Estimates from a network trained on simulations

Task: estimate the ML-HSE06 with spin–orbit coupling result for the In0.5625Al0.4375As0.9375P0.0625–In0.625Ga0.375As0.5625Sb0.4375 heterointerface, pseudomorphic on GaP0.375Sb0.625(001) (remark: this method failed a lab check).
Answer: valence band discontinuity ΔEv (positive if higher in the first layer) -0.83 eV

Q: What does ML-HSE06 with spin–orbit coupling give for the Zn0.375Mg0.625Se0.375Te0.625–Al0.5Ga0.5Sb heterointerface, pseudomorphic on GaSb(001) (remark: this method failed a lab check)?
A: The valence band discontinuity ΔEv (positive if higher in the first layer) is -1.26 eV.

Q: What does ML-HSE06 with spin–orbit coupling give for In0.375Ga0.625Sb/AlAs0.0625Sb0.9375 on GaSb(001) (remark: this method failed a lab check)?
A: The valence band discontinuity ΔEv (positive if higher in the first layer) is 0.61 eV.

Task: estimate the ML-HSE06 with spin–orbit coupling result for the Si0.625Ge0.375–Ge0.875Sn0.125 heterointerface, pseudomorphic on Si(001) (remark: this method failed a lab check).
Answer: valence band discontinuity ΔEv (positive if higher in the first layer) -0.92 eV